These calculated values have been blurred a little, so none is exact.

We consider a nearest-neighbor Sb(Ge)–V(Ge) pair in germanium-I, for which the approximate HSE06 (0/-) thermodynamic transition level below the conduction band edge is 0.3 eV.
Evaluating the (-/2-) thermodynamic transition level below the conduction band edge for a nearest-neighbor Hf(In)–V(In) pair in IGZO (P2/m, modeled as an ordered alloy) (remark: Hf_In–v_In can rearrange into a lower defect) with approximate HSE06 gives about 2.2 eV.
In the approximate HSE06 description of a nearest-neighbor N(O)–V(O) pair in cubic yttrium oxide (Ia-3) (remark: N_O–v_O(+6) has rearranged away from the named sites; N_O–v_O(+6) may not be converged; N_O–v_O(+5) may not be converged), the (6+/5+) thermodynamic transition level below the conduction band edge is about 5.67 eV.
The approximate HSE06 functional places the (-/2-) thermodynamic transition level below the conduction band edge for N on C's site next to a vacancy of Si in 4H-SiC (P63mc) (remark: N_C–v_Si can rearrange into a lower defect) at about 0.7 eV.
For the (2+/+) thermodynamic transition level below the conduction band edge for Sb on Si's site next to interstitial N in diamond cubic Si (Fd-3m), the approximate HSE06 value is about 1.01 eV.
Result for a V(O) center in baddeleyite (zirconia) (remark: at or just beyond a band edge in HSE06), approximate PBE0 level, (-/2-) thermodynamic transition level below the conduction band edge: 0.08 eV.
The entry for a Ca(Al) center in corundum (alumina) records the approximate HSE06 (+/0) thermodynamic transition level below the conduction band edge as about 7.4 eV.
Question: For a nearest-neighbor In(Si)–Sn(Si) pair in silicon-I (remark: at or just beyond a band edge in HSE06), what is the (+/0) thermodynamic transition level below the conduction band edge in approximate HSE06? Answer: about 1.1 eV.
In the approximate HSE06 description of a nearest-neighbor Al(Ga)–V(Zn) pair in IGZO (P2/m, modeled as an ordered alloy) (remark: the host may rearrange around Al_Ga–v_Zn(+1); a lower state of Al_Ga–v_Zn(+1) may be missing; Al_Ga–v_Zn can rearrange into a lower defect), the (+/2-) thermodynamic transition level below the conduction band edge is about 1.75 eV.
Estimated (0/-) thermodynamic transition level below the conduction band edge for a nearest-neighbor Ge(C)–O(C) pair in cubic diamond (carbon) (approximate HSE06): about 1.69 eV.
If approximate HSE06 is used for a nearest-neighbor In(Hf)–Sn(Hf) pair in baddeleyite-type hafnium oxide (remark: the host may rearrange around In_Hf–Sn_Hf(+1)), the resulting (+/0) thermodynamic transition level below the conduction band edge is about 5.54 eV.
In this work, the (2+/0) thermodynamic transition level below the conduction band edge for a nearest-neighbor Al(Zn)–Cl(Te) pair in zinc-blende ZnTe (remark: the host may rearrange around Al_Zn–Cl_Te(0); Al_Zn–Cl_Te can rearrange into a lower defect) at the approximate HSE06 level is about 1.02 eV.
Evaluating the (0/-) thermodynamic transition level below the conduction band edge for Ti on Al's site next to Zr on Al's site in alpha-Al2O3 (R-3c) with approximate HSE06 gives 2.13 eV.
Property: (6+/3+) thermodynamic transition level below the conduction band edge; system: a nearest-neighbor C(O)–Ga(i) pair in monoclinic gallium oxide (remark: C_O–Ga_i(+6) may not be converged); approximate HSE06 value: 2.73 eV.
The approximate HSE06 functional places the (2+/0) thermodynamic transition level below the conduction band edge for a nearest-neighbor Si(Ga)–V(P) pair in zinc-blende gallium phosphide (F-43m) (remark: Si_Ga–v_P can rearrange into a lower defect) at 1.28 eV.
